Machine-learning estimates, not calculations

When a defect pair of Cl incorporated on the N sublattice and Mn incorporated on the Ga sublattice in wurtzite GaN (space group P63mc) is calculated with ML-estimated HSE06 (remark: shallow levels aren't counted), the transition level ε(2+/+) measured from the VBM is 0.7 eV.
When F on O's site next to Si on O's site in monoclinic HfO2 (space group P21/c) is calculated with estimated HSE06 (remark: shallow levels aren't counted), the transition level ε(0/-) measured from the VBM is 3.15 eV.
When a defect pair of Ca incorporated on the Si sublattice and N in an interstitial position in α-quartz SiO2 (space group P3221) is calculated with ML-predicted HSE06 (remark: shallow levels aren't counted), the transition level ε(3+/2+) measured from the VBM is 0.26 eV.
We ran ML-estimated HSE06 on a defect pair of Ge incorporated on the Zr sublattice and Be in an interstitial position in monoclinic ZrO2 (remark: shallow levels aren't counted) and found that its transition level ε(0/2-) measured from the VBM is 4.82 eV.
When Mg on Al's site next to Sn on Al's site in wurtzite AlN (space group P63mc) is calculated with ML-HSE06 (remark: shallow levels aren't counted), the transition level ε(0/2-) measured from the VBM is 4.96 eV.
We ran surrogate HSE06 on a defect pair of Cl incorporated on the N sublattice and O in an interstitial position in h-BN (remark: shallow levels aren't counted) and found that its transition level ε(0/-) measured from the VBM is 4.27 eV.
When La on Al's site next to Lu on Al's site in α-Al2O3 (space group R-3c) is calculated with ML-estimated HSE06 (remark: shallow levels aren't counted), the transition level ε(2+/+) measured from the VBM is 0.37 eV.